1. LaScTe3 in R3m, Te vacancy, in the growth that favours it most: ML-r²SCAN+rVV10 with HSE06 band edges (remark: further charges may be stable) formation energy (EF = Eg/2) 1.51 eV
2. CaHfO3 in Pnma, interstitial Al: an ML model of the study of a defect (r²SCAN, against HSE06's band edges) (remark: further charges may be stable) defect formation enthalpy at mid-gap EF under the growth conditions most favourable to the defect -0.06 eV
3. Ag₂Ga₂SeS₃ in C2, hydrogen interstitial, under the most favorable growth conditions for the defect: ML-r²SCAN with HSE06 band edges (remark: further charges may be stable) formation energy (EF = Eg/2) 1.36 eV
4. Hg2Al2Se5 in P-3m1, Hg vacancy, in the growth that favours it most: ML-r²SCAN+rVV10 with HSE06 band edges (remark: further charges may be stable) formation energy (EF = Eg/2) 0.64 eV
5. BaTe₂ in I4/mcm, antimony atom occupying a tellurium lattice site, under the most favorable growth conditions for the defect: ML-r²SCAN+rVV10 with HSE06 band edges (remark: further charges may be stable) formation energy (EF = Eg/2) 1.26 eV
6. BeMgGe₂As₄ in I4̄, beryllium-site vacancy, under the most favorable growth conditions for the defect: ML-r²SCAN with HSE06 band edges (remark: further charges may be stable) formation energy (EF = Eg/2) 1.26 eV
7. PbPuO₄ in Pbcm, lead-site vacancy, under the most favorable growth conditions for the defect: ML-r²SCAN with HSE06 band edges (remark: further charges may be stable) formation energy (EF = Eg/2) 1.60 eV
8. YF₃ in Pnma, samarium atom occupying an yttrium lattice site: an ML model of the study of a defect (r²SCAN, against HSE06's band edges) (remark: further charges may be stable) defect formation enthalpy at mid-gap EF under the growth conditions most favourable to the defect 0.11 eV
9. CdBeTe₂ in I4̄2d, hydrogen interstitial: an ML model of the study of a defect (r²SCAN, against HSE06's band edges) (remark: further charges may be stable) defect formation enthalpy at mid-gap EF under the growth conditions most favourable to the defect 1.78 eV
10. 2H-CrCuO₂, copper-site vacancy, under the most favorable growth conditions for the defect: ML-r²SCAN with HSE06 band edges (remark: further charges may be stable) formation energy (EF = Eg/2) 0.28 eV
11. KLaCr₂O₈ in P2₁/c, oxygen-site vacancy, under the most favorable growth conditions for the defect: ML-r²SCAN with HSE06 band edges (remark: further charges may be stable) formation energy (EF = Eg/2) 0.41 eV
12. Be2Ge2As3Sb in C2, B on Ge's site, in the growth that favours it most: ML-r²SCAN with HSE06 band edges (remark: further charges may be stable) formation energy (EF = Eg/2) 0.84 eV